Machine-learning estimates for materials that may not exist

We ran ML-r2SCAN with HSE06's shift on ScAlO$_{x}$N$_{y}$ glass (Sc:Al = 68:32, O:N = 44:56) (remark: a learned potential made the glass; this method failed a lab check) and found that its estimated Tauc gap is 3.49 eV.